Estimated by a model fitted to DFT

With estimated r2SCAN+rVV10, we obtain for the monoclinic TaAs₂(10-1)/tetragonal LiOH(001) interface (remark: this method failed a lab check: work of separation) a work of separation per unit area of 0.28 J/m2.